Estimates, from a fitted model

For each compound: ML-estimated band-gap energy [electronvolts]; ML-estimated highest zone-centre phonon frequency [cm⁻¹]
Mg0.18Cd2.82Sb2: 0.40 187
Na5Bi3Ga: 0.16 212
Co0.2Zn0.8Ta2O5.85N0.1 [P42/mnm, No. 136]: 3.43 912
Ho(AlS2)3: 2.95 487
NaPrGeSe4: 2.24 289
SnS0.9Se1.1: 1.55 318
Ca3.1Ce0.9Bi3: 0.23 201
Sr3GeS5: 3.11 417
CdIn4As4O: 0.47 404
Sr2BaTeO6: 4.09 733
Xe0.99Te0.01: 8.71 108
Sn0.05Ti0.95O2: 3.22 831
Zn2SiSe4: 2.96 419
Sr(AsS2)2: 2.32 400
BaGa1.8Al0.2Te4: 1.40 292
Eu0.92Ba0.08Cd2P2: 1.23 253